# Surrogate-model predictions for materials that may not exist (not calculations)

SrNi2As2 (I4/mmm) by ML-r²SCAN → N(E_F) 0.601 per eV per atom
orthorhombic Zr₂IrNi (Amm2) by ML-r²SCAN → average imaginary part of the interband relative permittivity (800–2500 nm) 42.3
trigonal ordered Cs₀.₅K₀.₅CdSb (P3̄m1) by ML-r2SCAN+rVV10 → estimated minimum direct energy gap 0.49 eV
ScPdAuGa2 (P4/nmm) by ML-r²SCAN → plasmonic quality factor −ε_1/ε_2 at 633 nm 0.38